The ML-estimated band-gap energy of Nb0.8ErV0.2S4, for what it's worth, is 3.00 eV. The ML-estimated enthalpy of formation of Ca2N7, for what it's worth, is -0.20 eV/atom.